Approximate values: calculated results with some random noise added.

The approximate HSE06 binding energy (isolated defects minus complex) for neutral pair from neutral constituents for a vacancy–niobium defect pair (V_O–Nb_Ti) in anatase titanium(IV) oxide (I4₁/amd) is -0.52 eV.
This section concerns a vacancy on the aluminum sublattice in sapphire (aluminum(III) oxide) (remark: v_Al can rearrange into a lower defect), whose (0/-) defect level above the top of the valence band in approximate r2SCAN is about 1.00 eV.
The approximate HSE06 result for the (0/-) defect level above the top of the valence band of an yttrium–lanthanum defect pair (Y_Al–La_Al) in sapphire (aluminum(III) oxide) is about 8.02 eV.
Method: approximate r2SCAN; property: metastable (5+/4+) defect level above the top of the valence band; structure: C on O's site next to La on Hf's site in HfO2 (Pca21) (remark: the host may rearrange around C_O–La_Hf(+5); C_O–La_Hf(+5) may not be converged); value: 2.7 eV.
The short answer is that the approximate r2SCAN (0/-) defect level above the top of the valence band for a vacancy–chlorine defect pair (V_C–Cl_C) in 4H-carborundum (remark: Cl_C–v_C(0) has rearranged away from the named sites; Cl_C–v_C(-1) has rearranged away from the named sites) is 2.63 eV.
The approximate r2SCAN result for the migration energy (E_m) parallel to [0 0 1] of Au migration by the interstitial mechanism in SiO2 (P3221, α-quartz, charge -1) is 0.3 eV.
Approximate HSE06 binding energy (isolated defects minus complex) for neutral pair from neutral constituents for a tungsten–lutetium defect pair (W_Hf–Lu_Hf) in monoclinic hafnium(IV) oxide: about 3.37 eV.
For Br as an interstitial at the interface of Si0.5Ge0.5 on Si(110) (1.19×10¹⁴ per cm²) (remark: another sort of site lies lower; the alloy is an ordered stand-in), the energy on the Ge site in the first atomic layer of Si₀.₅Ge₀.₅ relative to the main interface site at the approximate HSE06 level of theory is -0.02 eV.
Property: Schottky barrier Φ_n; system: I4/mmm TiAl3(112) on F-43m SiC(110) (remark: this method failed a lab check: a barrier's change between two metals on one substrate); approximate r²SCAN+rVV10 with HSE06 band edges value: about 1.0 eV.
